According to ML-hybrid DFT (HSE06), Cs6Rb4Mg3Cd2SnAs8 (I4/mmm) has a high-frequency relative permittivity of 6.0. At the ML-r²SCAN+rVV10 with HSE06 band edges level, Tl(0001) on NaTaO3(010) (orthorhombic perovskite structure) shows a φBn of 0.4 eV. At the ML-r²SCAN+rVV10 level, tetragonal Ti4O5(100) on cubic strontium sulfide (100) (remark: this method failed a lab check) shows a work of separation per unit area of 0.9 J m-2. At the ML-r²SCAN with HSE06 band edges level, F on S's site in AgCuHgGeS4 (I-4) (remark: further charges may be stable) shows a (0/+) charge transition level above the VBM of 1.0 eV. At the ML-DFT (r2SCAN) level, Mg5ZrSbPd8 (P-1) (remark: without LO-TO splitting) shows a top zone-centre optical mode of 260 cm-1. According to ML-DFT (r2SCAN), SnVO4F (Cc) has a modulus of elasticity in shear of 36 GPa. At the ML-DFT (r2SCAN) level, paired O-on-Sc and Sc-on-O antisites in Sc5O3 (P63/mcm) (charge: 0) shows a formation energy of a pair of neighbouring anti-site defects of 5.7 eV. According to ML-r²SCAN+rVV10, the Ti3C2Cl2/1L MoSi2N4 contact has a rigid work of separation of 0.3 J m-2. According to ML-DFT (r2SCAN), Ca2Rh5La4 (Fmmm) has an intraband plasma frequency of 2.7 eV. According to ML-DFT (r2SCAN), Sr2CoC4 (P-1) (at 300 K) has a kL (no isotope scattering) of 5 W m⁻¹ K⁻¹. According to ML-DFT (r2SCAN), a neutral Ag vacancy (V_{Ag}) in Sc5Co4Ag (P4/mmm) (Ag-rich) has an E_f of 1.0 eV. According to ML-DFT (r2SCAN), Na2Ca2P6O18·8H2O (P-1) has a bulk modulus B of 36 GPa.